Compound	Symmetry	Theory	Imaginary part of the dielectric function at 633 nm
K₄NaCd₃F₁₂	Im3̄m, cubic	ML-r2SCAN	0.2